{"formula": "Au3La (021)", "sg": "Pmmn, #59", "xc": "ML-PBEsol", "electron work function [eV]": 3.84}
{"formula": "TaMoN on 3C-SiC(110)", "xc": "ML-r²SCAN with HSE06 band edges", "remark": "this method failed a lab check", "Ec − EF at the interface [eV]": 0.48}
{"formula": "HfS2", "sg": "P63/mmc", "case": "Cl on S's site", "xc": "ML-HSE06", "remark": "further charges may be stable", "ε(0/1+) − Ev [eV]": 1.85}
{"formula": "ScAl3(100) [Pm-3m] on Co2MnSi(110) [Fm-3m]", "xc": "ML-r²SCAN+rVV10", "remark": "this method failed a lab check", "interface separation energy [J m-2]": 3.44}